Approximate values from a learned model for materials that may not exist (not first-principles results).

crystal & space group & method & remark & result \\
\hline
Ba$_{2}$LaY$_{10}$InS$_{24}$ & P-1 & ML-r2SCAN and r2SCAN+rVV10 & - & ε(0) 14.8 \\
La$_{2}$O$_{3}$ (0001) (A-type sesquioxide type)/Y (0001) interface & - & ML-r2SCAN+rVV10 & this method failed a lab check & work of separation (WoS) 1.49 J m-2 \\
Mn$_{2}$YAu$_{3}$Sb$_{4}$ (110) & I-42d & an ML model of the study of adsorption in HSE06 (starting from r2SCAN's structures) & - & E$_{ads}$ of CO (HSE06) -0.62 eV \\
W$_{6}$OBr$_{3}$Cl$_{7}$ & R32 & ML-DFT-r2SCAN & - & high-frequency dielectric constant 4.41 \\